A fitted model's guesses (not first-principles results):

ML-r2SCAN+rVV10 run on K₃In₇TeBr₃ [Fmmm] finished: volume = 33.5 Å³ per atom
ML-r2SCAN+rVV10 run on Ga4Cu3BiO9 [P-3] finished: volume = 12.4 Å³ per atom